Machine-learning estimates for real and hypothetical materials (not simulated directly)

rhombohedral Ni9ZrLa2 (R-3m); ML-r2SCAN meta-GGA; DOS at the Fermi level: 0.75 per eV per atom
monoclinic Fe8Mn5B3AsP4 (C2); ML-r2SCAN meta-GGA; DOS at the Fermi level: 0.454 per eV per atom
RuFeBi2 (P4/nmm); ML-r2SCAN+rVV10; DOS at the Fermi level: 0.555 per eV per atom
tetragonal tricobalt nitride (I41/amd); ML-r2SCAN meta-GGA; DOS at the Fermi level: 0.590 per eV per atom
tetragonal Hf4AsTe3 (I4/mmm); ML-r2SCAN+rVV10; DOS at the Fermi level: 0.484 per eV per atom
tetragonal HfZnY2 (P4/mmm); ML-r2SCAN meta-GGA; DOS at the Fermi level: 0.87 per eV per atom
tetragonal InBaN (P4/nmm); ML-vdW-DF3-opt2; DOS at the Fermi level: 0.255 per eV per atom
Zr4In15CoIr3Au5 (P4/mmm); ML-r2SCAN meta-GGA; DOS at the Fermi level: 0.377 per eV per atom